# Neural-network predictions (not first-principles results)

At the ML-r2SCAN meta-GGA level, tetragonal As2 Cd1 N2 (space group P4$_{1}$2$_{1}$2, no. 92) shows a κ$_{L}$ (avg., isotopically pure, 300 K, r2SCAN-BTE) of 2.60 W/(m·K). According to ML-r2SCAN meta-GGA, Co2GeSi (space group P21) has a ΔH$_{f}$ of -0.22 eV/atom.